Machine-learning estimates, not calculations

At the surrogate HSE06 hybrid DFT level, a defect pair of Na on the Hf site and a Na interstitial in HfZrO4 (hafnium zirconate) in #7 (ordered alloy structure) shows an E_bind for (Na_Hf-Na_i) (q = +1) from Na_Hf (q = 0) + Na_i (q = +1) (energy cost of separating the pair) of 0.48 eV.
According to estimated HSE06 hybrid DFT, a defect pair of W on the Sr site and a Li interstitial in tetragonal strontium titanium trioxide (remark: shallow levels aren't counted) has an E_CBM - E(1+/0) of 0.09 eV.
According to surrogate HSE06 hybrid DFT, a defect pair of Lu on the Hf site and Zr on the Hf site in o-hafnium(IV) oxide in #29 (remark: shallow levels aren't counted) has an E(1+/0) - E_VBM of 0.46 eV.
According to ML-estimated HSE06 hybrid DFT, a defect pair of a substitutional Zn atom and a Fe interstitial in diamond cubic elemental silicon in #227 (remark: shallow levels aren't counted) has an E(0/1-) - E_VBM of 0.63 eV.
At the estimated HSE06 hybrid DFT level, interstitial Be diffusion in zinc-blende boron monoarsenide (net charge 0) shows a migration barrier of 0.9 eV.
According to surrogate HSE06 hybrid DFT, a defect pair of Ca on the Ga site and a Be interstitial in monoclinic gallium sesquioxide (remark: shallow levels aren't counted) has an E(2+/1+) - E_VBM of 0.18 eV.
At the estimated HSE06 hybrid DFT level, a defect pair of Ag on the Ga site and Li on the Ga site in zinc-blende gallium monoarsenide in #216 shows an E_bind for (Ag_Ga-Li_Ga) (q = -3) from Ag_Ga (q = -1) + Li_Ga (q = -2) (energy cost of separating the pair) of -0.33 eV.
According to surrogate HSE06 hybrid DFT, a defect pair of C on the Al site and Si on the Al site in w-aluminium nitride (remark: shallow levels aren't counted) has an E(2+/1+) - E_VBM of 3.39 eV.
At the surrogate r2SCAN meta-GGA level, Cr migration by the interstitial mechanism in BeO in P63mc (wurtzite, charge 0) shows a migration barrier of 1.14 eV.
According to ML-HSE06 hybrid DFT, Hf migration by the vacancy mechanism in Sc2O3 in Ia-3 (bixbyite, on Sc's site, paired with a vacancy of Sc, charge -2) has a migration barrier of 3.17 eV.
According to ML-predicted HSE06 hybrid DFT, interstitial Be next to interstitial Be in wurtzite GaN in P63mc has an E_bind for neutral pair from neutral constituents (energy cost of separating the pair) of -0.05 eV.
According to ML-HSE06 hybrid DFT, a defect pair of Ga on the Ti site and Re on the Ti site in rutile titanium(IV) oxide has an E_bind for neutral pair from neutral constituents (energy cost of separating the pair) of 2.77 eV.
At the ML-estimated r2SCAN meta-GGA level, interstitial Ge diffusion in orthorhombic yttrium(III) fluoride (net charge 0) shows a migration barrier of 0.66 eV.
At the estimated HSE06 hybrid DFT level, a defect pair of As on the In site and a vacant In site in InGaZnO4 (indium gallium zinc oxide) in #10 (ordered alloy structure) shows an E_bind for Fermi level in the middle of the gap (energy cost of separating the pair) of 2.45 eV.
According to surrogate HSE06 hybrid DFT, a defect pair of Mg on the Ga site and a C interstitial in gallium(III) antimonide-I has an E_bind for neutral pair from neutral constituents (energy cost of separating the pair) of 0.4 eV.
At the estimated HSE06 hybrid DFT level, a defect pair of a Na interstitial and the Si self-interstitial in 4H-carborundum shows an E_bind for (Na_i-Si_i) (q = +1) from Na_i (q = +1) + Si_i (q = 0) (energy cost of separating the pair) of 0.63 eV.
According to ML-predicted HSE06 hybrid DFT, a defect pair of Ga on the Si site and Y on the Ge site in zinc-blende SiGe (ordered alloy structure) (remark: shallow levels aren't counted) has an E(0/1-) - E_VBM of 0.56 eV.
According to ML-predicted HSE06 hybrid DFT, Cd on Ge's site next to interstitial Cl in diamond-cubic Ge in Fd-3m has an E_bind for Fermi level in the middle of the gap (energy cost of separating the pair) of 0.96 eV.
According to ML-estimated r2SCAN meta-GGA, vacancy-assisted diffusion of substitutional Cl on F sites in fluorite-type calcium difluoride (singly positive) has a migration barrier of 1.79 eV.
At the ML-predicted HSE06 hybrid DFT level, a defect pair of La on the Si site and Ti on the Si site in beta-trisilicon tetranitride (remark: shallow levels aren't counted) shows an E(0/1-) - E_VBM of 1.3 eV.
According to ML-HSE06 hybrid DFT, a defect pair of As on the Mg site and a Mn interstitial in periclase (magnesium monoxide) (remark: shallow levels aren't counted) has an E(1+/0) - E_VBM of 4.26 eV.
At the ML-estimated HSE06 hybrid DFT level, Ag on Zn's site next to B on Zn's site in zinc-blende ZnS in F-43m shows an E_bind for (Ag_Zn-B_Zn) (q = 0) from Ag_Zn (q = -1) + B_Zn (q = +1) (energy cost of separating the pair) of 0.66 eV.
At the ML-predicted r2SCAN meta-GGA level, interstitial C diffusion in zircon-type hafnium(IV) silicate (net charge 0) shows a migration barrier of 1.86 eV.
At the ML-estimated HSE06 hybrid DFT level, Zn migration by the interstitial mechanism in ZrO2 in P21/c (monoclinic, charge 0) shows a migration barrier of 2.2 eV.